Estimated by a model fitted to DFT

| Compound | Theory | Work of interfacial separation [J/m²] |
|---|---|---|
| oP10-CrB4(100) on a cubic TaC(100) substrate | surrogate r2SCAN+rVV10 | 3.46 |